A fitted model's guesses for real and hypothetical materials

We ran ML-r2SCAN meta-GGA on Co3Ga4 (R-3m) and found that its estimated band gap is 0.00 eV.
When a neutral zinc monovacancy (V_Zn) in CaPaZn₃Sn₄ (R3̄m, rhombohedral) (Zn-rich) is calculated with ML-r2SCAN meta-GGA, the formation energy is 0.48 eV.
When non-crystalline Ga₅As₁₉Sb₂₁Se₅₅ (at.%) is calculated with ML-r2SCAN with HSE06's shift (remark: a learned potential made the glass; this method failed a lab check), the estimated Tauc gap is 1.36 eV.
We ran ML-r2SCAN+rVV10 on KMg₂InSnI₈ (P1̄, triclinic) and found that its electron effective mass is 0.81 electron masses.
When an In₀.₇La₀.₃O₀.₉₁N₀.₃₉ gate dielectric on GaN is calculated with ML-r2SCAN with hybrid band edges (remark: a learned potential made the glass; this method failed a lab check), the electron barrier is -0.95 eV.
When K5Zn3Sn2Sb2P3 (R3c) is calculated with ML-r2SCAN+rVV10, the bulk modulus is 30.7 GPa.
We ran ML-r2SCAN meta-GGA on amorphous P54Si27Hf12Zn7 oxide (remark: a learned potential made the glass) and found that its static dielectric constant is 5.44.
When Ca₃La₃Ag₄Ir₂ (Cmmm, orthorhombic) is calculated with ML-DFT-LDA, the estimated band gap is 0.00 eV.
When the (010) face of La₅Al₃Ti₃S₁₈ (C2/m, monoclinic) is calculated with ML-r2SCAN meta-GGA, the ionization energy is 5.93 eV.
We ran ML-r2SCAN meta-GGA on a-Mg₃₉Fe₃₄Co₁₈Sn₉ (at.%) (remark: a learned potential made the glass) and found that its density is 5.04 g/cm³.
When Sr3MgH8 (P63mc) is calculated with ML-r2SCAN meta-GGA, the hole mass is 1.38 m_e.
When LiGa₂VAs₄ (Pmn2₁, orthorhombic) is calculated with ML-r2SCAN meta-GGA, the formation energy is -0.42 eV per atom.
We ran ML-r2SCAN meta-GGA on YPd₄Sn₃ (Pm, monoclinic) and found that its plasma frequency is 3.99 eV.
We ran ML-r2SCAN meta-GGA on YPd₃ deposited on SiGe(110) and found that its interface energy is 0.03 J/m².
We ran ML-r2SCAN meta-GGA on CsCeZnS3 (Cmcm) and found that its bulk modulus is 26.3 GPa.
We ran ML-r2SCAN meta-GGA on non-crystalline (SiO₂)₀.₄₉₅(HfO₂)₀.₄₃(Al₂O₃)₀.₀₇₅ (remark: a learned potential made the glass) and found that its static dielectric constant is 8.6.